Estimates, from a fitted model

For each compound: ML-estimated electron affinity [eV]; ML-estimated optical dielectric constant
Ce2Zn3Te4S3, 4.20, 8.7
Li$_{0.9}$Zn$_{0.1}$Ge$_{1.95}$Ga$_{0.05}$N$_{3}$, 3.13, 4.55
Ga$_{0.85}$AsPd$_{0.15}$, 4.53, 12.9
CdTe$_{2}$H$_{8}$C$_{2}$N$_{4}$Cl$_{2}$, 2.96, 3.43
NaCl$_{0.7}$Br$_{0.3}$, 0.82, 2.46
Mg$_{0.97}$Ca$_{0.03}$O, -0.14, 3.00
Nd1.94Al0.06Se3, 4.13, 8.5
CsCu, 1.72, 5.4